ML estimates for real and hypothetical materials.

Compound  Symmetry  System  Functional  Average electron effective mass [m_e]
C22H30O6Se2  P-1  -  ML-r²SCAN+rVV10  5.5
C4H7N3O2S  P2/c  -  ML-r²SCAN+rVV10  4.4
Ho2N2Se  P-43m  -  ML-r²SCAN  0.47
CeCs4La3S8  R-3m  -  ML-r²SCAN+rVV10  0.76
SrV(AsO4)2  C2/m  -  ML-r²SCAN+U  7.3
Mg3Nb2O8  P6_3cm  -  ML-r²SCAN+rVV10  6.2
C13H14BrNO2S2  P-1  -  ML-r²SCAN+rVV10  6.1
NaCs2AsF6  Fm-3m  -  ML-r²SCAN  2.10
Y6Mg3O2N2H2Se6  P-1  -  ML-r²SCAN  1.37
MoO6Zn3  Pna2_1  -  ML-r²SCAN+rVV10  2.11
BiCu2O2(AsO4)  Pnma  -  ML-r²SCAN  7.6
CsFe2RbS4  C2  -  ML-r²SCAN+rVV10  5.8
HfO48Si23  C2/m  -  ML-r²SCAN  0.66
K2LiVBr6  C2/m  -  ML-r²SCAN+rVV10  8.8
AgBr11MgRb5Tl  P-1  -  ML-r²SCAN+rVV10  0.65
Al4As2Se3  Fdd2  -  ML-r²SCAN+rVV10  0.37
F6InSb  Fm-3m  -  ML-r²SCAN  0.77
F2H10O3Re8Sn4  P3m1  -  ML-r²SCAN+rVV10  1.08
AsBa3Sb2Sc  P1  -  ML-HSE06 with spin-orbit coupling where it matters, over all directions  1.00
FeGeLiO4  R3  -  ML-r²SCAN+U  29
CdCl6RbY  P-31c  -  ML-r²SCAN+rVV10  0.92
B12H10Cl2As2Zn  P-1  -  ML-r²SCAN+rVV10  2.55
Fr4Mg3Sc6Te14  P-1  carriers: both  ML-HSE06 with spin-orbit coupling where it matters  0.94
AgN2O2  C2/m  -  ML-r²SCAN  2.70
potassium tetrahydridoborate  Pnma  -  ML-r²SCAN  1.02
Al2O5Ta  P1  -  ML-r²SCAN+rVV10, without spin-orbit coupling, over all directions  2.62
CaMg30MnO32  P4/mmm  -  ML-r²SCAN+U  0.37
CrF7IrK  C2/c  -  ML-r²SCAN  6.2
Ca4Sb2O9  P-3c1  -  ML-r²SCAN  0.46
Cs2CrP3O10  P21/c  -  ML-r²SCAN+U  21.2
cadmium dibromide  P-3m1  -  ML-r²SCAN+rVV10, without spin-orbit coupling, over all directions  0.31
Cs3AgMn2Cl8  P-3m1  -  ML-r²SCAN+U+rVV10  0.50